Within ML-r²SCAN+rVV10, AuLaBaSe₃ [Cmcm] is found to have a bulk elastic modulus of 47.6 GPa.
MnCoO₃ [C2/m] was studied in ML-r²SCAN+U (remark: without LO-TO splitting), where its maximum zone-center phonon frequency (no LO-TO splitting) equals 686 cm^-1.
Within ML-r2SCAN, Sc(NH3)Cl3 [P-1] is found to have a high-frequency dielectric constant ε_∞ of 2.91.
Au₄Pt₄PdPaSc₂ [R3̄m] was studied in ML-r2SCAN, where its estimated VBM–CBM gap equals 0.00 eV.